Zr3In on GaN(0001) / ML-r2SCAN with HSE06 band edges (remark: this method failed a lab check) / n-SBH: 0.91 eV